Estimates, from a fitted model

# ML-estimated in-plane lattice constant [Å]; ML-estimated polycrystalline bulk modulus [GPa]; ML-estimated volume per atom [Å^3]; ML-estimated T_m [K]
I4/mmm CsK2Co0.92Ni0.08O2 is 6.88 32 23.4 988
I-43d Ba3.18Gd0.82Bi3 is 10.90 31 40.2 1540
P-4c2 Mn4Ge7 is 6.050 90 14.81 1015
Ia-3d Cr2Fe3Si3O11.64N0.36 is 12.06 180 9.97 1720
Fm-3m Hg1.34La0.66CrWO6 is 7.04 130 13.11 1481
Fm-3m LaW is 6.44 80 24.9 1628
P6/mmm SrGe9Ir2 is 8.43 100 19.15 1218
I4/mmm MnO6Sr2Ta is 5.612 150 12.59 2256
I4/mcm CsAuF4 is 6.96 18 20.4 644
P63/m Mn3Ag2As2CO11 is 8.71 90 12.65 1218
R3c Na2SrGeO4 is 7.99 67 14.23 1633
P63/mmc Os0.42Pt0.58 is 3.082 320 14.59 2205
R-3m Gd0.58Y0.42Ni3 is 4.863 130 14.66 1600
P63/mmc Rb3Fe2Cl9 is 7.35 17 26.5 739
I4/mmm Nd1.9Ce0.1CuO4 is 3.885 140 13.36 2014
P-3m1 Rb0.1Cs1.9PdC2 is 5.753 28 29.2 1038
R3 Ca2La3CF3 is 6.79 53 23.1 1521
P63/mcm Ta5Ge3 is 7.73 210 16.56 2418
P4/nmm CaPRuO is 3.996 110 15.69 1704
I4132 Tb2.92SiBi0.08Br3 is 11.75 44 28.0 1464
P6322 SmLiAuBr6 is 7.14 22 29.4 706
I41/amd TmTcAs2O8 is 8.79 80 13.24 1221
R-3c ZnH6Ga4Ag3F is 7.56 49 12.78 598
Fm-3m Eu0.9Ba0.1O is 5.958 100 17.52 2208